Machine-learning estimates, not calculations

{"formula": "diamond cubic Si", "sg": "Fd-3m", "case": "one As atom in place of a host Si atom and the Fe interstitial side by side", "xc": "ML-predicted HSE06", "remark": "shallow levels aren't counted", "+2/+1 level below the conduction band minimum [eV]": 0.85}
{"formula": "bixbyite In2O3", "case": "As occupying one O site and interstitial F on neighbouring sites", "xc": "ML-estimated HSE06", "remark": "shallow levels aren't counted", "transition level above valence band (+2/0) [eV]": 1.86}
{"formula": "beta-SiC", "case": "S at a site normally held by C next to an interstitial H atom", "xc": "surrogate HSE06", "binding energy associated with S_C(+2) + H_i(+1) → S_C–H_i(+3) [eV]": -0.88}
{"formula": "2H-MoS2", "sg": "P63/mmc", "case": "Ca occupying one Mo site and Ta occupying one Mo site side by side", "xc": "ML-estimated HSE06", "pair binding energy at total charge -1 [eV]": 0.24}
{"formula": "orthorhombic Si2N2O", "case": "tellurium on the oxygen site beside substitutional gallium on the silicon sublattice", "xc": "ML-estimated HSE06", "remark": "shallow levels aren't counted", "transition level above valence band (+1/0) [eV]": 1.65}
{"formula": "SiO2", "sg": "P3221", "case": "Fe atom at an interstitial site in charge state +3, α-quartz", "xc": "surrogate r2SCAN", "migration barrier [eV]": 0.21}
{"formula": "LaAlO3", "case": "Sb on interstitial sites [+5], rhombohedral", "xc": "ML-predicted r2SCAN", "migration barrier [eV]": 2.98}
{"formula": "β-Si3N4", "case": "N vacancy beside substitutional Sb on the Si sublattice", "xc": "ML-estimated HSE06", "pair binding energy (Sb_Si(-1) + v_N(-2) → Sb_Si–v_N(-3)) [eV]": 2.38}
{"formula": "monoclinic HfO2", "case": "first-neighbour pair formed by one N atom in place of a host O atom and the Hf vacancy", "xc": "ML-HSE06", "binding energy with pair and constituents neutral [eV]": 4.17}
{"formula": "zircon, ZrSiO4", "case": "B_Si-O_Zr pair", "xc": "ML-HSE06", "complex binding energy for total charge -1 [eV]": 0.7}
{"formula": "monoclinic Ga2O3", "case": "one Ba atom in place of a host Ga atom and B occupying one Ga site side by side", "xc": "ML-estimated HSE06", "remark": "shallow levels aren't counted", "transition level above valence band (0/-1) [eV]": 1.6}
{"formula": "ZnS", "case": "interstitial Br atom with charge +1, zinc-blende", "xc": "ML-r2SCAN", "rate-limiting migration barrier [eV]": 0.63}
{"formula": "HfZrO4", "sg": "Pc", "case": "Fe on the Zr sublattice immediately neighbouring O at an interstitial site, an ordered alloy", "xc": "estimated HSE06", "energy released by the reaction Fe_Zr(+1) + O_i(0) → Fe_Zr–O_i(+1) [eV]": 0.63}
{"formula": "SnO", "case": "interstitial C atom with charge +2, tetragonal", "xc": "estimated r2SCAN", "long-range migration barrier [eV]": 1.03}
{"formula": "germanium", "case": "interstitial C next to interstitial H", "xc": "ML-estimated HSE06", "stabilization energy of the pair in C_i(0) + H_i(+1) → C_i–H_i(+1) [eV]": 1.91}
{"formula": "monoclinic ZrO2", "sg": "P21/c", "case": "vacancy of Zr next to interstitial Fe", "xc": "ML-estimated HSE06", "binding energy for v_Zr(-2) + Fe_i(+1) → v_Zr–Fe_i(-1) [eV]": 4.6}
{"formula": "hexagonal La2O3", "case": "nearest-neighbour pair of an extra C atom between lattice sites and Ta on the La sublattice", "xc": "ML-predicted HSE06", "remark": "shallow levels aren't counted", "ε(+4/+2) − E_V [eV]": 2.75}
{"formula": "wurtzite AlN", "case": "Te_N-H_i complex", "xc": "ML-HSE06", "binding energy of the 0 complex [eV]": 1.07}
{"formula": "diamond", "case": "Pd_C-F_i pair", "xc": "ML-predicted HSE06", "energy lowering upon pairing, Pd_C(0) + F_i(-1) → Pd_C–F_i(-1) [eV]": 1.33}
{"formula": "bixbyite Y2O3", "case": "Hf_Y substitution next to an In_Y substitution", "xc": "estimated HSE06", "remark": "shallow levels aren't counted", "thermodynamic -1/-2 level above the valence band [eV]": 5.52}
{"formula": "zinc-blende AlAs", "case": "Sr_Al + V_Al complex, q = -4", "xc": "ML-estimated HSE06", "hopping barrier for long-range diffusion [eV]": 2.4}
{"formula": "sapphire (Al2O3)", "case": "complex of C at an O site and a Cu atom at an interstitial site", "xc": "ML-predicted HSE06", "remark": "shallow levels aren't counted", "position of the +3/+1 level above the VBM [eV]": 2.27}
{"formula": "zinc-blende GaAs", "case": "S at a site normally held by As and a single Cl atom replacing As side by side", "xc": "ML-estimated HSE06", "remark": "shallow levels aren't counted", "thermodynamic charge transition level (+3/+1) from the valence band [eV]": 0.61}
{"formula": "wurtzite GaN", "sg": "P63mc", "case": "La_Ga-Te_N pair", "xc": "ML-HSE06", "remark": "shallow levels aren't counted", "transition level above valence band (+3/+2) [eV]": 0.26}